At the ML-HSE06 on a learned potential's paths level, F migration by the interstitial mechanism in Rb2Bi2(SeO3)3F2 in Cm (charge: -1, path: the easiest) shows an E_mig of 0.3 eV.
At the ML-HSE06 on a learned potential's paths level, Fe vacancy migration in FeNbO4 (iron(III) niobate) in #12 (ion charge: 3, path: the easiest) shows an E_mig of 1.5 eV.
At the ML-r²SCAN on a learned potential's paths level, Te vacancy migration in TlDy3Te2 in #12 (path: the easiest) shows an E_mig of 2.3 eV.
At the ML-r²SCAN on a learned potential's paths level, Ag_i migration in Ag2MgGeS4 in #31 (ion charge: 1, path: the easiest) shows an E_mig of 0.2 eV.
At the ML-r²SCAN on a learned potential's paths level, Zn migration by the interstitial mechanism in Co3ZnB2 in C2/m (path: the easiest) shows an E_mig of 0.3 eV.
According to ML-r²SCAN on a learned potential's paths, In migration by the interstitial mechanism in Pd7InS2 in I4/mmm (path: the easiest) has an E_mig of 1.0 eV.
According to ML-r²SCAN+rVV10 on a learned potential's paths, S vacancy migration in Nb12GeB7S4 in #194 (ion charge: -2, path: the easiest) has an E_mig of 2.9 eV.
At the ML-HSE06 on a learned potential's paths level, Se vacancy migration in MgHg2Se3 in #9 (ion charge: -2, path: the easiest) shows an E_mig of 0.8 eV.
According to ML-HSE06 on a learned potential's paths, Br migration by the interstitial mechanism in SrBiO2Br in Cmcm (charge: 2, path: the easiest) has an E_mig of 0.2 eV.
According to ML-r²SCAN on a learned potential's paths, Hg vacancy migration in HgAl2O4 in #11 (ion charge: 2, path: the easiest) has an E_mig of 0.8 eV.
At the ML-HSE06 on a learned potential's paths level, Ba vacancy migration in BaGeOTe2 in #19 (ion charge: 2, path: the easiest) shows an E_mig of 0.8 eV.
According to ML-HSE06 on a learned potential's paths, S vacancy migration in ScMnVS2O2 in #4 (ion charge: -2, path: the easiest) has an E_mig of 1.1 eV.
According to ML-r²SCAN on a learned potential's paths, Se vacancy migration in Rh7Bi4Se4 in #12 (path: the easiest) has an E_mig of 2.5 eV.
According to ML-r²SCAN+rVV10 on a learned potential's paths, S vacancy migration in Th3As5S in #187 (ion charge: -2, path: the easiest) has an E_mig of 2.4 eV.
According to ML-r²SCAN on a learned potential's paths, Mg_i migration in MgSiP2 (magnesium silicon phosphide) in #122 (ion charge: 2, path: the easiest) has an E_mig of 0.3 eV.
At the ML-r²SCAN on a learned potential's paths level, Ru migration by the vacancy mechanism in NbRu3 in P-6m2 (path: the easiest) shows an E_mig of 1.4 eV.
According to ML-r²SCAN on a learned potential's paths, La migration by the vacancy mechanism in La3NbO7 in C2221 (charge: 3, path: the easiest) has an E_mig of 1.9 eV.
At the ML-r²SCAN on a learned potential's paths level, Ba vacancy migration in BaGeWO6 in #149 (ion charge: 1, path: the easiest) shows an E_mig of 1.9 eV.
At the ML-HSE06 on a learned potential's paths level, F_i migration in Cs2TlAl3F12 in #166 (ion charge: -1, path: the easiest) shows an E_mig of 0.4 eV.
According to ML-HSE06 on a learned potential's paths, O vacancy migration in Au2O3 (auric oxide) in #206 (ion charge: -2, path: the easiest) has an E_mig of 1.3 eV.
According to ML-r²SCAN on a learned potential's paths, Sn_i migration in Y2Ir2Sn in #15 (path: the easiest) has an E_mig of 0.6 eV.
According to ML-r²SCAN on a learned potential's paths, O vacancy migration in ordered Ti0.75Hf0.25O2 in #71 (path: the easiest) has an E_mig of 0.9 eV.
According to ML-r²SCAN on a learned potential's paths, La migration by the vacancy mechanism in LaBiO3 in Pnma (charge: 3, path: the easiest) has an E_mig of 2.4 eV.
At the ML-HSE06 on a learned potential's paths level, Ba vacancy migration in BaZnO2 (barium zincate) in #63 (ion charge: 2, path: the easiest) shows an E_mig of 1.6 eV.